These calculated values have been blurred a little, so none is exact.

The predicted electron barrier height shift for the P_Si defect at film site 1 of Si/a-Ni₀.₅₀Si₀.₅₀ interface sample 2 (coordination environment: 3 Ni, 4 Si), using approximate HSE06 + spin-orbit coupling, is about -0.06 eV.
At the approximate r²SCAN (VASP, relaxed) level, the electron barrier height shift for the selenium impurity occupying silicon site 1 in plane 2, surrounded by 4 Si, at an amorphous Ti₀.₅₀Si₀.₅₀ contact on silicon (sample 1) is -0.1 eV.
For Al for Si in plane 3 (site 1, with 4 Si as neighbours) at a contact of amorphous Ti0.33Si0.67 on Si, sample 2, the approximate r²SCAN (VASP, relaxed) electron barrier height shift is about 0.29 eV.
Property: electron barrier height shift; system: the P_Si defect at film site 2 of Si/a-Ti₀.₅₀Si₀.₅₀ interface sample 8 (coordination environment: 2 Ti, 4 Si); approximate r²SCAN (Ansatz, on VASP's structure, force limit: 0.01) value: -0.03 eV.
With the approximate r²SCAN (Ansatz, unrelaxed, k points: 2) functional, the electron barrier height shift for the aluminum impurity occupying silicon site 1 in plane 3, surrounded by 4 Si, at an amorphous Ti₀.₅₀Si₀.₅₀ contact on silicon (sample 11) works out to 0.28 eV.
According to approximate HSE06 + spin-orbit coupling, the electron barrier height shift for Se for Si in plane 3 (site 5, with 4 Si as neighbours) at a contact of amorphous Ti0.50Si0.50 on Si, wide sample 7 equals -0.3 eV.
The electron barrier height shift for the tin impurity occupying silicon site 4 in plane 5, surrounded by 4 Si, at an amorphous Ti₀.₃₃Si₀.₆₇ contact on silicon (sample 4), according to approximate HSE06 + spin-orbit coupling, is 0.0 eV.
System: a-Hf₀.₅₀Si₀.₅₀/Si contact sample 4 with interstitial As in the film (site 3, neighbors: 1 Hf, 5 Si); functional: approximate HSE06 + spin-orbit coupling; electron barrier height shift: about -0.11 eV.
The approximate HSE06 (Ansatz, unrelaxed) prediction for the electron barrier height shift of the arsenic impurity occupying silicon site 4 in plane 4, surrounded by 4 Si, at an amorphous Ti₀.₅₀Si₀.₅₀ contact on silicon (sample 14) is -0.65 eV.
[approximate r²SCAN (VASP, relaxed, spin orbit: False)] The electron barrier height shift for the Sb-doped Si₀.₅Ge₀.₅/a-Ti₀.₆₂(Si,Ge)0.38 contact (dopant replacing Si in plane 1, site 4, coordination 2 Ti + 3 Ge, sample 1) is about -0.04 eV.
The electron barrier height shift obtained with approximate HSE06 + spin-orbit coupling for the P-doped a-Ti₀.₅₀(Si,Ge)0.50/Si₀.₅Ge₀.₅ interface (sample 1, dopant on Si site 3 in layer 1, coordination 1 Ti + 1 Ge + 2 Si) is -0.38 eV.
As for the P_Ge defect at film site 3 of Ge/a-Ti₀.₅₀Ge₀.₅₀ interface sample 1 (coordination environment: 5 Ti, 2 Ge), the electron barrier height shift with approximate r²SCAN (VASP, unrelaxed, k points: 4) comes out at 0.0 eV.
Approximate r²SCAN (Ansatz, on VASP's structure, k points: 4) predicts the electron barrier height shift for sulfur replacing silicon at site 3 (surrounded by 3 Ti and 3 Si) in atomic plane 2 of sample 11 of an amorphous Ti₀.₅₀Si₀.₅₀ contact on silicon to be about -0.10 eV.
The approximate HSE06 + spin-orbit coupling electron barrier height shift for the P_Si defect at film site 10 of Si/a-Ti₀.₅₀Si₀.₅₀ interface sample 6 (coordination environment: 4 Ti, 4 Si) is -0.10 eV.
Estimated electron barrier height shift for indium replacing silicon at site 4 (surrounded by 1 Hf and 4 Si) in atomic plane 2 of sample 4 of an amorphous Hf₀.₅₀Si₀.₅₀ contact on silicon (approximate r²SCAN (VASP, relaxed, spin orbit: False)): about -0.01 eV.
Approximate HSE06 + spin-orbit coupling | the In-for-Ge substitution in the amorphous layer of the Ti₀.₅₀(Si,Ge)0.50/Si₀.₅Ge₀.₅ junction (wide sample 4, site 11, local environment: 4 Ti, 2 Ge, 1 Si) | electron barrier height shift | about 0.01 eV
For interstitial Al in the amorphous film of an a-Ti₀.₅₀(Si,Ge)0.50/Si₀.₅Ge₀.₅ contact (site 1, 1 Ti, 2 Ge and 2 Si neighbors, sample 12), we find the approximate r²SCAN (VASP, relaxed) electron barrier height shift to be -0.2 eV.
